Q: What does ML-r2SCAN give for AgUS3 (R-3)?
A: The shear modulus of elasticity is 13.3 GPa.

Q: What does ML-r2SCAN give for tetragonal LaCu₂ZnAl (No. 119)?
A: The shear modulus of elasticity is 22.4 GPa.

Task: estimate the ML-r2SCAN result for rhombohedral GaPd₂Al₄ (No. 166).
Answer: shear modulus of elasticity 39.1 GPa

Task: estimate the ML-r2SCAN result for rhombohedral Sr₄Mg₂Au (No. 166).
Answer: shear modulus of elasticity 9.6 GPa

Task: estimate the ML-r2SCAN result for orthorhombic NaCaBi (No. 62).
Answer: shear modulus of elasticity 19.1 GPa

Q: What does ML-r2SCAN give for tetragonal TiIr₆Zn (No. 123)?
A: The shear modulus of elasticity is 133 GPa.

Task: estimate the ML-r2SCAN result for orthorhombic KGe₃As₃ (No. 55).
Answer: shear modulus of elasticity 14.6 GPa

Q: What does ML-r2SCAN give for Rb6Cu2Au6Se7O3 (P3)?
A: The shear modulus of elasticity is 7.9 GPa.